Au2BeSiSe4 (space group I-42m, tetragonal), Ba_Au defect by ML-r²SCAN with HSE06 band edges (remark: further charges may be stable) → (+/0) thermodynamic transition level above the valence band edge 0.88 eV
PtN2S2 (space group C2/m), As on N's site by ML-r²SCAN+rVV10 with HSE06 band edges (remark: further charges may be stable) → (+/0) thermodynamic transition level above the valence band edge 0.95 eV
Mg21Ga16Hg3Te32 (magnesium gallium mercury telluride) (space group P1, triclinic), Mg_i defect by ML-HSE (remark: further charges may be stable) → (+/0) thermodynamic transition level above the valence band edge 1.30 eV
wurtz-stannite Cu2CdSiSe4, In_Cd defect by ML-r²SCAN with HSE06 band edges (remark: further charges may be stable) → (+/0) thermodynamic transition level above the valence band edge 1.37 eV